formula & space group & system & theory & site-exchange energy for two neighboring atoms [eV] \\
\hline
Fe₃Al₂Ge₄ & Cmcm & Al–Ge antisite pair, charge: 0 & ML-DFT-r2SCAN & 0.28 \\
AgAsSe & Pnna & As–Ag antisite pair, charge: 0 & ML-r²SCAN+rVV10 & 1.39 \\
Hf2Ta6V2Hg2C7 & P4mm & Ta and C on each other's sites, charge: 0 & ML-DFT-r2SCAN & 6.65 \\
Ba₂ZnAs₂ & Ibam & Ba–Zn antisite pair, charge: 0 & ML-DFT-r2SCAN & 3.55 \\